Surrogate-model predictions

NaF(100)/monoclinic Ga2O3(100) junction by estimated r²SCAN+rVV10 → ideal work of separation 0.38 J m-2
Hf3Ge(110)/Ru4Si3(001) junction by estimated r²SCAN+rVV10 → ideal work of separation 4.85 J m-2
F-43m HoNiSb(110) on Fm-3m KI(110) by estimated r²SCAN+rVV10 → ideal work of separation 0.52 J m-2
F-43m CdS(110) on I-42m Cu2ZnSiTe4(110) by estimated r²SCAN+rVV10 → ideal work of separation 0.71 J m-2
HgPo(110)/CuGaSe2(110) junction by estimated r²SCAN+rVV10 (remark: this method failed a lab check: work of separation) → ideal work of separation 0.61 J m-2
Sc(0001) on OsO2(110) (rutile structure) by estimated r²SCAN+rVV10 (remark: this method has passed no lab check, and failed one on pairs that react) → ideal work of separation 5.63 J m-2
Zn(0001)/B-terminated CuAl2-type Mo2B(001) stack by estimated r²SCAN+rVV10 (remark: this method has passed no lab check, and failed one on pairs that react) → ideal work of separation 2.32 J m-2
Ga(100)/Sr2ZnN2(001) junction by estimated r²SCAN+rVV10 (remark: this method failed a lab check: work of separation) → ideal work of separation 1.12 J m-2
I4/mmm MoSi2(001) on I-42m Ag2BaGeS4(001) by estimated r²SCAN+rVV10 (remark: this method failed a lab check: work of separation) → ideal work of separation 0.98 J m-2
TiAlN2(001) [rock salt (100)]/RuTe2(100) junction by estimated r²SCAN+rVV10 (remark: this method failed a lab check: work of separation) → ideal work of separation 1.62 J m-2
Ca(110)/V3Ge(110) junction by estimated r²SCAN+rVV10 → ideal work of separation 2.22 J m-2
Fm-3m CoSi2(110) on Fm-3m LiI(110) by estimated r²SCAN+rVV10 (remark: this method failed a lab check: work of separation) → ideal work of separation 0.51 J m-2
DyH2(111)/LaGa2(0001) junction by estimated r²SCAN+rVV10 → ideal work of separation 1.82 J m-2
MnPt(001)/Pd3Te2(010) junction by estimated r²SCAN+rVV10 → ideal work of separation 3.12 J m-2
I4/mcm Ta2B(101) on Fm-3m RbCl(100) by estimated r²SCAN+rVV10 (remark: this method failed a lab check: work of separation) → ideal work of separation 0.67 J m-2
Pnnm OsAs2(010) on I4/mmm Tb2O2Te(102) by estimated r²SCAN+rVV10 → ideal work of separation 0.71 J m-2
Cu(100)/K2O(110) junction by estimated r²SCAN+rVV10 (remark: this method failed a lab check: work of separation) → ideal work of separation 0.91 J m-2
MgSiAs2(001)/ZnTe(100) junction by estimated r²SCAN+rVV10 → ideal work of separation 1.29 J m-2
Ag(100)/Mo3Si(111) junction by estimated r²SCAN+rVV10 → ideal work of separation 2.59 J m-2
Pd3Te2(021)/Rb2Se(111) junction by estimated r²SCAN+rVV10 (remark: this method failed a lab check: work of separation) → ideal work of separation 0.57 J m-2
Os(0001)/CrB-type VB(101) stack by estimated r²SCAN+rVV10 (remark: this method has passed no lab check, and failed one on pairs that react) → ideal work of separation 4.72 J m-2
CrSb(10-10)/B(11-20) junction by estimated r²SCAN+rVV10 (remark: this method failed a lab check: work of separation) → ideal work of separation 1.85 J m-2
PtCoO2(11-20)/NaBr(110) junction by estimated r²SCAN+rVV10 (remark: this method failed a lab check: work of separation) → ideal work of separation 0.68 J m-2
GeS(100)/hexagonal CdSe(0001)A junction by estimated r²SCAN+rVV10 → ideal work of separation 0.32 J m-2